Estimates for ideal, clean interfaces

With estimated r2SCAN+rVV10, we obtain for cubic Li₂AgSb(110) on a tetragonal Ga₂AsP(100) [zincblende (110)] substrate a work of separation of 0.86 J/m².
With estimated r2SCAN+rVV10, we obtain for cubic LaCd(111) on a hexagonal WN(10-10) substrate a work of separation of 2.16 J/m².
With estimated r2SCAN+rVV10, we obtain for hexagonal NbN(10-10) on a fcc Pt(111) substrate a work of separation of 2.38 J/m².
Calculations on Pm-3m MgAu(111) on P63mc CdBr2(0001) [4H polytype] with estimated r2SCAN+rVV10 (remark: this method failed a lab check: work of separation) yield a work of separation of 0.36 J/m².
Calculations on Im-3m Fe(100) on Pmc21 InGaN2(100) [wurtzite (11-20)] with estimated r2SCAN+rVV10 (remark: this method failed a lab check: work of separation) yield a work of separation of 2.62 J/m².
Calculations on fcc Al(100) on a monoclinic NbSb₂(20-1) substrate with estimated r2SCAN+rVV10 yield a work of separation of 1.57 J/m².
With estimated r2SCAN+rVV10, we obtain for I4/mcm CuAl2(110) on P-4m2 InGaAs2(001) [zincblende (100)] (remark: this method failed a lab check: work of separation) a work of separation of 1.22 J/m².
With estimated r2SCAN+rVV10, we obtain for hexagonal Ti₂AlC(0001) on a marcasite-type NiSb₂(101) substrate a work of separation of 3.22 J/m².